Properties predicted by machine learning for possibly hypothetical materials (not first-principles results).

Ti3Ir4Bi4 (I-42m), evaluated at temperature T = 300 K by ML-DFT-r2SCAN -> phonon thermal conductivity of the isotopically pure crystal 7.9 W/mK